Surrogate-model predictions

- molybdenum disilicide (001) (molybdenum disilicide structure) with a cerium(001) overlayer: ML-predicted r2SCAN+rVV10 (remark: this method has passed no lab check, and failed one on pairs that react) W<sub>sep</sub> 3.4 J/m2
- Au(111) on VC(110) (rock salt structure): ML-predicted r2SCAN+rVV10 (remark: this method has passed no lab check, and failed one on pairs that react) W<sub>sep</sub> 2.66 J/m2
- rhombohedral antimony telluride (0001)/β-K<sub>2</sub>SO<sub>4</sub>(001) junction: ML-predicted r2SCAN+rVV10 W<sub>sep</sub> 0.2 J/m2
- fcc rhodium(100)/cubic cesium chloride (110) junction: ML-predicted r2SCAN+rVV10 (remark: this method failed a lab check: work of separation) W<sub>sep</sub> 0.69 J/m2
- hexagonal molybdenum monocarbide (11-20)/α-Al(111) junction: ML-predicted r2SCAN+rVV10 W<sub>sep</sub> 3.85 J/m2
- cuprite cuprous oxide (110)/tin selenide (100) [Pnma] junction: ML-predicted r2SCAN+rVV10 W<sub>sep</sub> 1.16 J/m2
- C2/m SrBi2O4(100) on Fm-3m KCl(100): ML-predicted r2SCAN+rVV10 W<sub>sep</sub> 0.25 J/m2
- Pm-3m TiTc(110) on Aea2 Si2CN4(100): ML-predicted r2SCAN+rVV10 (remark: this method failed a lab check: work of separation) W<sub>sep</sub> 2.54 J/m2
- L12 VIr<sub>3</sub>(110)/A15 Nb<sub>3</sub>Au(110) junction: ML-predicted r2SCAN+rVV10 W<sub>sep</sub> 6.38 J/m2
- tetragonal Zr<sub>9</sub>S<sub>2</sub>(001)/trigonal CaIr<sub>2</sub>P<sub>2</sub>(10-10) junction: ML-predicted r2SCAN+rVV10 (remark: this method failed a lab check: work of separation) W<sub>sep</sub> 3.14 J/m2
- cubic FeCo(110)/cubic SrHg(100) junction: ML-predicted r2SCAN+rVV10 W<sub>sep</sub> 2.28 J/m2
- tetragonal CuMnAs(100)/orthorhombic BaPd(010) junction: ML-predicted r2SCAN+rVV10 W<sub>sep</sub> 1.28 J/m2